Machine-learning estimates, not calculations

monoclinic HfO2, Hf vacancy next to interstitial Co by ML-HSE06 (remark: shallow levels aren't counted) => location of ε(+2/+1) above the valence band edge 0.99 eV
ZrO2 (P21/c), interstitially diffusing W in charge state +1, monoclinic by surrogate r2SCAN => long-range migration barrier 2.92 eV
4H-SiC, nearest-neighbour pair of the Zn-on-Si substitution and the Mg_Si substitutional defect by ML-predicted HSE06 => fixed-charge binding energy (q = 0) 0.49 eV
InGaZnO4 (P2/m), S_O-V_Ga complex, an ordered alloy by ML-estimated HSE06 (remark: shallow levels aren't counted) => ε(+2/+1) above the valence band maximum 1.42 eV
wurtzite ZnO, Cr interstitial carrying total charge +1 by surrogate HSE06 => rate-limiting migration barrier 0.74 eV
anatase TiO2, Ni_Ti-Co_i pair by estimated HSE06 => binding energy of the complex formed via Ni_Ti(-1) + Co_i(+2) → Ni_Ti–Co_i(+1) 0.87 eV
wurtzite GaN, Hf substituting for Ga in the first coordination shell of a single Ga interstitial by ML-predicted HSE06 => binding energy for E_F pinned at the valence band's top -1.05 eV
Cu2O (Pn-3m), Ta migration by the interstitial mechanism, cuprite, charge +2 by ML-r2SCAN => migration barrier 0.8 eV
β-Si3N4, S_N-Fe_i pair by surrogate HSE06 => binding energy for all-neutral constituents 0.96 eV
ZnTe (F-43m), In on Zn's site next to interstitial H by estimated HSE06 (remark: shallow levels aren't counted) => E(+2/0) − E_VBM 0.68 eV
bulk 2H-WS2, single Ag atom replacing W in the first coordination shell of Al substituting for W by estimated HSE06 => binding energy in the neutral charge state 0.71 eV
MgO (Fm-3m), Ga at a site normally held by Mg next to one C atom in place of a host Mg atom by estimated HSE06 (remark: shallow levels aren't counted) => ε(+1/-1) − E_V 4.97 eV
bulk hexagonal BN, Cd_B-H_i complex by estimated HSE06 (remark: shallow levels aren't counted) => thermodynamic 0/-2 level above the valence band 4.75 eV
wurtzite AlN (P63mc), hafnium substituting for aluminum next to molybdenum in place of one aluminum atom by surrogate HSE06 (remark: shallow levels aren't counted) => transition level above valence band (-1/-2) 5.38 eV
ZrSiO4 (I41/amd), S substituting for O beside Ga substituting for Si by ML-predicted HSE06 (remark: shallow levels aren't counted) => transition level above valence band (+5/+3) 0.62 eV
orthorhombic Si2N2O, nearest-neighbour pair of the In-on-Si substitution and a vacancy on the N sublattice by ML-HSE06 => binding energy (positive if they attract) (In_Si(-1) + v_N(+1) → In_Si–v_N(0)) 2.59 eV